Values estimated by a neural network for known or invented materials (not simulated directly)

## Ca2Ir4CuSb3 (P-4m2)
ML-DFT (r2SCAN) results
C33: 198 GPa

## tetragonal Y₆NiSn (No. 123)
ML-DFT (r2SCAN) results
C33: 81 GPa

## monoclinic ordered Sr₀.₅Ca₁.₅LuTaO₆ (No. 14)
ML-DFT (r2SCAN) results
C33: 280 GPa

## trigonal La₁₄Zr₃Ag₂P₆Os₆ (No. 164)
ML-DFT (r2SCAN) results
C33: 117 GPa

## triclinic C₁₈H₂₀SnCl₄O₆S₂ (No. 2)
ML-r²SCAN+rVV10 results
C33: 22 GPa

## monoclinic Mg₂GaSn (No. 5)
ML-DFT (r2SCAN) results
C33: 83 GPa

## tetragonal Ba₃YAu₄ (No. 123)
ML-DFT (r2SCAN) results
C33: 68 GPa

## tetragonal YTlMgF₆ (No. 102)
ML-DFT (r2SCAN) results
C33: 103 GPa

## orthorhombic LuNiSi (No. 62)
ML-DFT (r2SCAN) results
C33: 211 GPa

## orthorhombic Sr₂Y₂CuPtO₈ (No. 62)
ML-DFT (r2SCAN) results
C33: 224 GPa

## monoclinic TiVO₄ (No. 8)
ML-r²SCAN+U results
C33: 289 GPa

## orthorhombic ordered Ba₀.₂₅Sr₀.₇₅Zn₅Cd₄ (No. 25)
ML-DFT (r2SCAN) results
C33: 99 GPa

## In3Si2Ge2Se6S5 (Pm)
ML-r²SCAN+rVV10 results
C33: 38 GPa

## orthorhombic Fe₃AuPt₂ (No. 65)
ML-DFT (r2SCAN) results
C33: 279 GPa

## orthorhombic Ba₃Mo₂As₄ (No. 63)
ML-DFT (r2SCAN) results
C33: 88 GPa

## C17H20O (Cc)
ML-r²SCAN+rVV10 results
C33: 19 GPa

## monoclinic MgMn (No. 11)
ML-DFT (r2SCAN) results
C33: 96 GPa

## hexagonal K₆HgSe₄ (No. 186)
ML-r²SCAN+rVV10 and r²SCAN results
C33: 23 GPa

## monoclinic LiScP₂O₇ (No. 5)
ML-DFT (r2SCAN) results
C33: 184 GPa

## orthorhombic DyH₂ClO₂ (No. 62)
ML-r²SCAN+rVV10 results
C33: 94 GPa

## orthorhombic Zr₂LaGe₃ (No. 38)
ML-DFT (r2SCAN) results
C33: 194 GPa

## orthorhombic ZrHf₂N₄ (No. 63)
ML-DFT (r2SCAN) results
C33: 422 GPa

## YIrSi3 (I4mm)
ML-DFT (r2SCAN) results
C33: 246 GPa

## monoclinic FeCo₅Zn₂ (No. 10)
ML-DFT (r2SCAN) results
C33: 308 GPa

## hexagonal Ti₂CaN (No. 194)
ML-DFT (r2SCAN) results
C33: 153 GPa

## monoclinic Ag₂InSe₃ (No. 9)
ML-DFT (r2SCAN) results
C33: 70 GPa

## HfZr2Ni2 (P4/mbm)
ML-DFT (r2SCAN) results
C33: 170 GPa

## tetragonal PuSi₄ (No. 127)
ML-DFT (r2SCAN) results
C33: 192 GPa

## PdSnS4 (C2/m)
ML-r²SCAN+rVV10 results
C33: 154 GPa

## tetragonal CoIr₂Pt (No. 123)
ML-DFT (r2SCAN) results
C33: 443 GPa

## tetragonal Pb₅Pd₂Au (No. 140)
ML-DFT (r2SCAN) results
C33: 85 GPa

## orthorhombic Sr₃BSbN₂ (No. 19)
ML-r²SCAN+rVV10 and HSE06 results
C33: 79 GPa